A fitted model's guesses:

amorphous Ta<sub>36</sub>B<sub>48</sub>C<sub>16</sub> (at.%, density 1.835 g/cm³); ML-r2SCAN+rVV10 (remark: a learned potential made the glass); Young's modulus: 216 GPa
AgNbSbO<sub>4</sub> in #74; ML-r2SCAN+U; shear modulus: 24.0 GPa